ML-DFT (r2SCAN) gives MoGe3 (Cmcm) (remark: without LO-TO splitting) a top zone-centre optical mode of 286 cm⁻¹. an ML model of a dielectric-dependent hybrid + SOC gives the KTaO$_3$/LaAl$_{0.25}$Sc$_{0.75}$O$_3$ heterojunction, strained to Sr$_{0.5}$Pb$_{0.5}$SnO$_3$ (001) (remark: this method failed a lab check) a valence band discontinuity ΔE$_v$ (positive if higher in KTaO$_3$) of 0.04 eV. ML-r²SCAN+rVV10 predicts that MgBr$_2$TeN$_6$ (#15) has an effective mass of a hole (m*$_h$) of 2.55 m0. ML-r²SCAN+rVV10 gives Pb$_6$Y$_2$HfSi$_2$Se$_{13}$(1-10) (#2) a surface formation energy of 0.41 J m⁻². ML-DFT (r2SCAN) gives La₃SmAl₈Cu₄Sn₁₅ (I4/mmm, no. 139) a K$_0$ of 68 GPa. ML-DFT-PBEsol gives RbHf3C2 (Cmc21) a G of 35.7 GPa. ML-DFT (r2SCAN) predicts that B$_4$MoAs$_4$(120) (#87) has a surface formation energy of 1.02 J m⁻². ML-r²SCAN+U predicts that the (001) surface plane of iron tungsten oxide Fe$_2$WO$_6$ (#136) (from the bulk band edges) has an ionisation energy of 5.81 eV. ML-DFT (r2SCAN) gives the (010) surface plane of bismuth tin tantalum oxide BiSnTaO$_6$ (#33) a surface formation energy of 1.00 J m⁻². ML-DFT (r2SCAN) predicts that BeGeAs$_2$ (#112) (temperature: 300) has a κ$_L$ (avg., isotopically pure, 300 K, r2SCAN-BTE) of 60 W/m·K. ML-r²SCAN+rVV10 with HSE06 band edges gives a Pm-3m KZnF$_3$(110)/P6$_3$/mmc MoS$_2$(0001) junction a valence band discontinuity ΔE$_v$ (positive if higher in KZnF$_3$) of -3.46 eV. ML-r²SCAN+rVV10 gives the calcium yttrium manganese selenide Ca$_3$Y$_3$MnSe$_8$ (#166) a G of 36.2 GPa. ML-DFT (r2SCAN) gives intermetallic Pd$_2$Al$_3$Sn(111) (#224) an E$_{vac}$ − E$_F$ of 4.39 eV. ML-r²SCAN+rVV10 predicts that bilayer CdTeO$_3$(H$_2$O) (remark: this method failed a lab check) has a separation energy per unit area of 0.353 J m⁻². ML-hybrid DFT (HSE06) gives Ag2O (Pn-3m) an optical permittivity ε$_{opt}$ of 5.30. ML-r²SCAN+rVV10 gives the (10-1) surface of C11H17N3O4S (P-1) a surface formation energy of 0.14 J m⁻². an ML model of a learned potential predicts that amorphous Ge oxynitride with 36% N has a ρ of 3.85 g/cc. ML-r²SCAN+U+rVV10 gives Co$_2$TaPO$_6$ (#148) a G of 67 GPa. ML-DFT (r2SCAN) gives intermetallic Ca$_3$Hf$_8$Bi (#160) an estimated VBM–CBM gap of 0.00 eV. ML-hybrid DFT (HSE06) predicts that Sn on As's site in CaGa2As2 (R-3m) (remark: further charges may be stable) has an acceptor ionization energy (0/-) of 0.00 eV. ML-DFT (r2SCAN) predicts that the Hf$_5$Si$_3$/c-BN(110) metal-semiconductor junction has an interfacial energy γ of 3.16 J m⁻². ML-r²SCAN+rVV10 gives a dilute Pd solute in Bi (R-3m) a heat of solution ΔH$_{sol}$ from the pure element of 0.66 eV. ML-DFT (r2SCAN) gives crystalline WSrC2 on amorphous ZrO2 (remark: a learned potential made the glass) a W$_{sep}$ (unrelaxed) of 2.52 J m⁻². ML-r²SCAN with HSE06 band edges predicts that the Ti$_3$Pt$_5$/AlGaN$_2$(0001) metal-semiconductor junction (remark: this method failed a lab check) has an n-SBH of 1.48 eV. ML-r²SCAN+rVV10 predicts that an I4/mcm KN$_3$(001)/I-42d CdGeAs$_2$(110) stack (remark: this method failed a lab check) has a work of separation per unit area of 0.38 J m⁻². ML-HSE06 + SOC predicts that the SiGe (Ge fraction 0.21875)/ZnCdS (Zn fraction 0.6875) heterojunction, strained to InP (001) (remark: this method failed a lab check) has a conduction band discontinuity ΔE$_c$ (positive if higher in Zn$_{0.6875}$Cd$_{0.3125}$S) of 0.39 eV. ML-r²SCAN on a learned potential's paths predicts that vacancy-mediated scandium self-diffusion in scandium rhodium germanide ScRh$_2$Ge$_2$ (#139) (path: the easiest) has a migration energy ΔE$_m$ of 2.73 eV. ML-r²SCAN+rVV10 with HSE06 band edges predicts that the TiC(100)–monolayer PtSe$_2$ interface (remark: this method failed a lab check) has an n-SBH of 0.65 eV. ML-DFT (r2SCAN) gives Rh on amorphous Al2O3 (remark: a learned potential made the glass) a W$_{sep}$ (unrelaxed) of 1.39 J m⁻². ML-HSE06 + SOC predicts that the GaAsP (P fraction 0.375)/AlSb heterojunction, strained to GaAs (001) (remark: this method failed a lab check) has a conduction band discontinuity ΔE$_c$ (positive if higher in AlSb) of -0.21 eV. ML-DFT (r2SCAN) predicts that the cerium yttrium cobalt nitride CeYCoN$_3$ (#1) has an estimated VBM–CBM gap of 0.28 eV. ML-r²SCAN+rVV10 gives C$_{14}$H$_{20}$O$_5$ (#4) a static dielectric constant κ of 3.66.